{"formula": "Co11Zr3B4", "sg": "P6/mmm", "case": "(21-30) slab", "xc": "ML-DFT (r2SCAN)", "DFT-r2SCAN OOH adsorption energy [eV]": 1.58}
{"formula": "La3Ga5ZrO14", "sg": "P321", "case": "Zn on Ga's site", "xc": "ML-hybrid DFT (HSE06)", "remark": "further charges may be stable", "ε(0/-1) − Ev [eV]": 0.96}
{"formula": "Ag3Th", "sg": "I41/acd", "case": "(100) slab", "xc": "an ML model of the study of adsorption in HSE06 (starting from r²SCAN's structures)", "E_ads of CO (HSE06) [eV]": -1.70}
{"formula": "SnNi2", "sg": "P63/mmc", "case": "(11-20) slab", "xc": "ML-RPBE", "N adsorption energy (RPBE) [eV]": 0.38}
{"formula": "MgS1−xSex (x = 0.1875)–In0.3125Al0.6875As0.9375P0.0625 heterointerface, (110) orientation, at the in-plane lattice constant of InP", "xc": "ML-HSE06+SOC", "remark": "this method failed a lab check", "valence band discontinuity ΔEv (positive if higher in MgS0.8125Se0.1875) [eV]": -1.92}
{"formula": "Tm on AlGaN2(000-1)", "xc": "ML-r²SCAN with HSE06 band edges", "remark": "this method failed a lab check; 4f levels left out", "n-type Schottky barrier [eV]": 1.43}
{"formula": "Ru2ScSi2", "sg": "I4/mmm", "xc": "ML-DFT (r2SCAN)", "bulk resistivity at room temperature [micro-ohm cm]": 18.4}
{"formula": "Cs3IO5", "sg": "Cmcm", "case": "Cl on the O site", "xc": "ML-hybrid DFT (HSE06)", "remark": "further charges may be stable", "ε(+1/0) − Ev [eV]": 1.57}